Estimates for ideal, clean interfaces

{"formula": "P63/mcm Zr5Si3(0001) on Fm-3m Mg2Sn(111)", "xc": "estimated r2SCAN+rVV10", "remark": "this method failed a lab check: work of separation", "work of separation [J/m²]": 2.5}
{"formula": "Pm3̄m RuAl(100)/Pm3̄m Na₃OCl(100)", "xc": "estimated r2SCAN+rVV10", "remark": "this method failed a lab check: work of separation", "work of separation [J/m²]": 1.99}
{"formula": "Pm3̄m YAg(111)/Pnma SrCaGe(100)", "xc": "estimated r2SCAN+rVV10", "remark": "this method failed a lab check: work of separation", "work of separation [J/m²]": 1.39}
{"formula": "Fd3̄m LiGa(110)/I4̄2d CuAlTe₂(001)", "xc": "estimated r2SCAN+rVV10", "remark": "this method failed a lab check: work of separation", "work of separation [J/m²]": 0.93}
{"formula": "Fm-3m ScB12(100) on I-42d CaGeN2(001)", "xc": "estimated r2SCAN+rVV10", "remark": "this method failed a lab check: work of separation", "work of separation [J/m²]": 3.6}
{"formula": "Pnma GeSe(100)/P6₃mc ZnS(0001)A", "xc": "estimated r2SCAN+rVV10", "work of separation [J/m²]": 0.28}
{"formula": "Fm3̄m VH₂(111)/Pm3̄n V₃Sb(110)", "xc": "estimated r2SCAN+rVV10", "work of separation [J/m²]": 4.01}
{"formula": "Pm3̄m Ti₃InN(100)/Fm3̄m InTe(110)", "xc": "estimated r2SCAN+rVV10", "work of separation [J/m²]": 1.94}
{"formula": "Pnma Ni₂Si(100)/C2/m Ta₂Te₃(201̄)", "xc": "estimated r2SCAN+rVV10", "work of separation [J/m²]": 1.57}
{"formula": "P6/mmm ThIr₅(101̄0)/P4/mmm Ba₂Nb₅O₉(001)", "xc": "estimated r2SCAN+rVV10", "work of separation [J/m²]": 2.3}
{"formula": "P6₃/mmc Ti₃Al(101̄0)/R3̄m MoB₂(101̄1)", "xc": "estimated r2SCAN+rVV10", "work of separation [J/m²]": 5.54}
{"formula": "Pm3̄m TbMg(110)/P4₂/mnm MgF₂(110)", "xc": "estimated r2SCAN+rVV10", "remark": "this method failed a lab check: work of separation", "work of separation [J/m²]": 1.03}
{"formula": "I4/mmm In(001) on P6/mmm ZrB2(0001)", "xc": "estimated r2SCAN+rVV10", "work of separation [J/m²]": 2.89}
{"formula": "P6₃/mmc Sr(101̄1)/R3̄m KDyS₂(101̄4)", "xc": "estimated r2SCAN+rVV10", "remark": "this method failed a lab check: work of separation", "work of separation [J/m²]": 0.92}
{"formula": "I4/mmm In(101)/I4₁/amd ZrSiO₄(100)", "xc": "estimated r2SCAN+rVV10", "remark": "this method failed a lab check: work of separation", "work of separation [J/m²]": 0.59}
{"formula": "rutile-structured MgF₂(101)–Sr(001) interface", "xc": "estimated r2SCAN+rVV10", "remark": "this method failed a lab check: a work of adhesion's change between two substrates", "work of separation [J/m²]": 0.54}